# Learned estimates of DFT results for real and hypothetical materials (not calculations)

| Compound | Symmetry | Theory | Refractive index at 589 nm (along c) |
|---|---|---|---|
| B<sub>4</sub>LaO<sub>12</sub>Y<sub>3</sub> | R32 | ML-r2SCAN shifted to the HSE06 gap | 1.70 |
| CdNa<sub>2</sub>S<sub>4</sub>Si | I-4 | ML-r2SCAN shifted to the HSE06 gap | 2.10 |
| Ca2NaFeO3Se | P4/nmm | ML-r2SCAN shifted to the HSE06 gap | 2.16 |
| BiCaO<sub>6</sub>VZn | Pnma | ML-r2SCAN shifted to the HSE06 gap | 2.13 |
| Br<sub>3</sub>Ce<sub>2</sub>N | Ibam | ML-r2SCAN+U shifted to the HSE06 gap | 2.06 |
| In<sub>8</sub>Mn<sub>4</sub>O<sub>21</sub>Pb<sub>5</sub> | I4/m | ML-r2SCAN+U shifted to the HSE06 gap | 2.36 |
| LaO<sub>2</sub> | Pmc2<sub>1</sub> | ML-r2SCAN shifted to the HSE06 gap | 2.01 |
| Al6Te2As2Se3 | I-42d | ML-r2SCAN+rVV10 shifted to the HSE06 gap | 2.88 |
| As<sub>2</sub>Cs<sub>3</sub>F<sub>3</sub>I<sub>6</sub> | P-3m1 | ML-r2SCAN+rVV10 shifted to the HSE06 gap | 2.45 |
| YNbPd2Bi2 | Pmn21 | ML-r2SCAN shifted to the HSE06 gap | 4.94 |
| Cu<sub>2</sub>C<sub>4</sub>N<sub>2</sub>H<sub>4</sub>SI<sub>2</sub> | P-1 | ML-r2SCAN shifted to the HSE06 gap | 2.42 |
| AsSYZn | P4/nmm | ML-r2SCAN shifted to the HSE06 gap | 3.56 |
| BeH<sub>4</sub>Mg | Cmcm | ML-r2SCAN shifted to the HSE06 gap | 1.83 |
| HgZn4Te4S | Imm2 | ML-r2SCAN+rVV10 shifted to the HSE06 gap | 3.17 |
| BaCClNS | P2<sub>1</sub>/m | ML-r2SCAN shifted to the HSE06 gap | 1.90 |
| O<sub>8</sub>RbSbSe<sub>2</sub> | R32 | ML-r2SCAN shifted to the HSE06 gap + spin-orbit coupling | 1.84 |
| Br<sub>4</sub>CsRbSn | I4mm | ML-r2SCAN shifted to the HSE06 gap + spin-orbit coupling | 2.07 |
| F<sub>6</sub>I<sub>2</sub>Ru | P4/mnc | ML-r2SCAN shifted to the HSE06 gap | 2.23 |
| AsCuLa<sub>3</sub>NpSe<sub>5</sub> | P2<sub>1</sub>/c | ML-r2SCAN+rVV10 shifted to the HSE06 gap | 3.38 |
| AlBr<sub>5</sub>Fr<sub>2</sub> | I4mm | ML-r2SCAN+rVV10 shifted to the HSE06 gap | 1.76 |
| Al<sub>2</sub>LiN<sub>4</sub>Nb | P2<sub>1</sub> | ML-r2SCAN shifted to the HSE06 gap | 2.32 |
| Rb2BiMoO4(VO4) | Ibca | ML-r2SCAN shifted to the HSE06 gap + spin-orbit coupling | 2.02 |
| Cl<sub>10</sub>OPu<sub>2</sub>Rb<sub>4</sub> | I4/mmm | ML-r2SCAN+rVV10 shifted to the HSE06 gap | 1.76 |
| F<sub>10</sub>OReSb | Cmmm | ML-r2SCAN+rVV10 shifted to the HSE06 gap | 1.64 |